compound & space group & case & functional & frequency below which phonons contribute 50% of κL [1/cm] \\
\hline
tetragonal Li2InBSe4 & I-4 & at 300 kelvin & ML-r2SCAN & 37.2 \\
tetragonal Ca2MnHfO6 & I4/m & at 300 kelvin & ML-r2SCAN+U & 88.6 \\
orthorhombic Li5BiS4 & Immm & at 300 kelvin & ML-r2SCAN & 49.4 \\
triclinic Ba4Sr2Br3Cl6F3 & P1 & at 300 kelvin & ML-r2SCAN & 30.7 \\
orthorhombic Hf2N2O & Immm & at 300 kelvin & ML-r2SCAN & 67.4 \\
MgCoSiO4 & Imma & at 300 K & ML-r2SCAN+U & 97 \\
K9Al6CdSiP11 & I-42d & at 300 K & ML-r2SCAN & 38.7 \\
orthorhombic Sr3Zn2NiN4 & Pmn2_1 & at 300 kelvin & ML-r2SCAN & 58.5 \\